Properties predicted by machine learning for materials that may not exist.

We ran ML-r2SCAN with hybrid band edges on amorphous Ga0.5Ta0.5O1.45N0.36 on monolayer WSe2 (remark: a learned potential made the glass; this method failed a lab check) and found that its conduction band offset ΔEc (positive if lower in WSe2) is 0.40 eV.

We ran ML-r2SCAN+rVV10 on SrY2O4 (101) (Pnma) on an AlPO4 (10-10) (P3121) substrate (remark: this method failed a lab check) and found that its work of separation is 1.42 J/m².

When AuCuCoZnZr in No. 3 is calculated with ML-r2SCAN, the estimated energy gap is 0.00 eV.

When amorphous Ta55Si45 oxynitride with 20% N is calculated with ML-r2SCAN (remark: a learned potential made the glass), the estimated bandgap with tail states is 2.69 eV.

When Al2B3O8H in No. 62 is calculated with ML-optB86b-vdW, the estimated energy gap is 5.31 eV.

We ran ML-r2SCAN and r2SCAN+rVV10 on Cu2Fe2Ba3Ge3Se10 in No. 5 and found that its high-frequency dielectric constant is 7.97.

We ran ML-r2SCAN+rVV10 on amorphous Si27.7Al10.8O41.9N19.7 (remark: a learned potential made the glass) and found that its material density is 2.74 g/cc.

When the β-Al0.25In0.25Ga1.5O3/β-(Al0.625Ga0.375)2O3 interface on a (−201) β-AlGaO3 substrate is calculated with an ML model of a dielectric-dependent hybrid with spin–orbit coupling (remark: this method failed a lab check), the valence band offset ΔEv (positive if lower in β-Al1.25Ga0.75O3) is 0.50 eV.

We ran ML-r2SCAN+rVV10 on BiZnAu in No. 166 and found that its estimated energy gap is 0.00 eV.

When Au5Cu2Li8I5 in No. 160 (temperature: 300 K) is calculated with ML-r2SCAN+rVV10, the phonon thermal conductivity of the isotopically pure crystal is 0.59 W/m-K.

When the (103) surface of SnFeY in No. 139 is calculated with ML-r2SCAN, the E_vac − EF is 3.81 eV.

When the a-SiO2/a-HfO2 interface with Pb–Zr oxide interlayer (cation ratio 50:50, total cation dose 10.9×10¹⁴ cm⁻²) is calculated with ML-r2SCAN (remark: a learned potential made the glass; this method failed a lab check; the HfO2 is largely crystalline), the gate threshold voltage shift is -0.528 V.

We ran ML-r2SCAN with HSE06 band edges on a Zr_Sc center in ScLu3O6 in No. 148 (remark: further charges may be stable) and found that its E(+/0) - E_VBM is 5.21 eV.

When crystalline Zr3Ti on an amorphous HfO2 substrate, interfacial oxygen 4.5 nm⁻² is calculated with ML-r2SCAN (remark: a learned potential made the glass), the work per unit area to separate the interface without relaxation is 3.61 J/m².

We ran ML-r2SCAN+rVV10 on HfPdF6 in No. 148 and found that its shear modulus is 20.9 GPa.

We ran ML-r2SCAN+rVV10 with HSE06 band edges on an O_Te center in Ag2In2ZnMgTe6 in No. 22 (at the defect's most favorable μ limit) (remark: further charges may be stable) and found that its E_form (EF at midgap) is 2.56 eV.